Machine-learning estimates, not calculations

formula; theory; remark; interface separation energy [J m⁻²]
Cmcm YSi(010) on Pnnm Bi2O2S(011); estimated r²SCAN+rVV10; this method failed a lab check: work of separation; 2.06
Ag(110)/KHoS2(0001) interface; estimated r²SCAN+rVV10; this method failed a lab check: work of separation; 0.32